ML-r2SCAN predicts that CaAg$_{2}$O$_{4}$ [Pmna, #53] (300 K) has an isotopically pure lattice thermal conductivity of 8 W/(m K).
ML-r2SCAN+rVV10 predicts that HgIn$_{4}$Sb$_{4}$Te [R3m, #160] (300 K) has an isotopically pure lattice thermal conductivity of 2.2 W/(m K).
ML-r2SCAN gives ZnIn$_{2}$SnP$_{4}$ [I$\bar{4}$2m, #121] (temperature: 300) a mean lattice thermal conductivity with one isotope of each element at 300 K by the Boltzmann equation in r2SCAN of 43 W/(m K).
ML-r2SCAN+rVV10 gives PdSnS$_{4}$ [P$\bar{3}$1m, #162] (temperature: 300) a mean lattice thermal conductivity with one isotope of each element at 300 K by the Boltzmann equation in r2SCAN of 26 W/(m K).
ML-r2SCAN predicts that Ca$_{17}$YTe$_{3}$As$_{10}$Au$_{3}$ [R$\bar{3}$m, #166] has a mean lattice thermal conductivity with one isotope of each element at 300 K by the Boltzmann equation in r2SCAN of 1.4 W/(m K).
ML-r2SCAN+rVV10 predicts that Ca10InGa3Te9Se4S3 [P-1] (temperature: 300) has a mean lattice thermal conductivity with one isotope of each element at 300 K by the Boltzmann equation in r2SCAN of 0.8 W/(m K).
ML-r2SCAN+U predicts that CdNi(SeO$_{4}$)$_{2}$ [R$\bar{3}$, #148] (300 K) has an isotopically pure lattice thermal conductivity of 2.2 W/(m K).
ML-r2SCAN gives LaY2S6 [I222] (temperature: 300) a mean lattice thermal conductivity with one isotope of each element at 300 K by the Boltzmann equation in r2SCAN of 2.1 W/(m K).
ML-r2SCAN+rVV10 predicts that NaMgScTeSe$_{2}$ [R$\bar{3}$m, #166] has a mean lattice thermal conductivity with one isotope of each element at 300 K by the Boltzmann equation in r2SCAN of 3.2 W/(m K).
ML-r2SCAN gives Na$_{3}$CePu$_{2}$S$_{6}$ [C2/m, #12] a mean lattice thermal conductivity with one isotope of each element at 300 K by the Boltzmann equation in r2SCAN of 2.6 W/(m K).
ML-r2SCAN gives ScSnSbO$_{6}$ [P4$_{2}$nm, #102] (300 K) an isotopically pure lattice thermal conductivity of 25 W/(m K).
ML-r2SCAN+rVV10 predicts that HgIn$_{2}$Se$_{2}$S$_{2}$ [C2, #5] (300 K) has an isotopically pure lattice thermal conductivity of 1.4 W/(m K).
ML-r2SCAN gives SrBiO2Cl [I4mm] (at 300 K) an isotopically pure lattice thermal conductivity of 3.0 W/(m K).
ML-r2SCAN gives HgZn$_{2}$SiAsPSe$_{2}$ [Pmm2, #25] (temperature: 300) a mean lattice thermal conductivity with one isotope of each element at 300 K by the Boltzmann equation in r2SCAN of 3 W/(m K).
ML-r2SCAN+U predicts that ZnFeGaO$_{4}$ [P$\bar{1}$, #2] (300 K) has an isotopically pure lattice thermal conductivity of 17 W/(m K).
ML-r2SCAN+rVV10 predicts that Ga2TeS [Cc] (at 300 K) has an isotopically pure lattice thermal conductivity of 7 W/(m K).
ML-r2SCAN gives Cs$_{3}$Sr$_{2}$AlAt$_{2}$F$_{8}$ [C2/c, #15] a mean lattice thermal conductivity with one isotope of each element at 300 K by the Boltzmann equation in r2SCAN of 0.6 W/(m K).
ML-r2SCAN+rVV10 gives AlSiTe [R$\bar{3}$m, #166] (300 K) an isotopically pure lattice thermal conductivity of 25 W/(m K).
ML-r2SCAN gives CsPaSe$_{3}$ [Pm$\bar{3}$m, #221] (temperature: 300) a mean lattice thermal conductivity with one isotope of each element at 300 K by the Boltzmann equation in r2SCAN of 2.1 W/(m K).
ML-r2SCAN predicts that Ba$_{3}$NiON$_{2}$ [P4/mmm, #123] (temperature: 300) has a mean lattice thermal conductivity with one isotope of each element at 300 K by the Boltzmann equation in r2SCAN of 2.2 W/(m K).
ML-r2SCAN+rVV10 predicts that In2TeSe4 [I4/m] has a mean lattice thermal conductivity with one isotope of each element at 300 K by the Boltzmann equation in r2SCAN of 3.2 W/(m K).
ML-r2SCAN predicts that U$_{2}$Cd$_{2}$BiPO$_{12}$ [P$\bar{1}$, #2] has a mean lattice thermal conductivity with one isotope of each element at 300 K by the Boltzmann equation in r2SCAN of 1.4 W/(m K).
ML-r2SCAN+rVV10 gives NiLa$_{2}$S$_{4}$ [P2$_{1}$/c, #14] (300 K) an isotopically pure lattice thermal conductivity of 1.2 W/(m K).
ML-r2SCAN gives Ca$_{5}$C$_{3}$Zr$_{8}$O$_{24}$ [Pmc2$_{1}$, #26] a mean lattice thermal conductivity with one isotope of each element at 300 K by the Boltzmann equation in r2SCAN of 1.8 W/(m K).